Compound  Space group  Method  Interband imaginary permittivity ε″ at 0.75 eV
monoclinic EuPd7Sn2P2  C2/m, #12  ML-r²SCAN  45
monoclinic Sr3Ag2Sn2  C2/m, #12  ML-r²SCAN  16
orthorhombic ScPt3Al  Cmcm, #63  ML-r²SCAN  37
monoclinic Ta4AlCoB3  P21/m, #11  ML-r²SCAN  38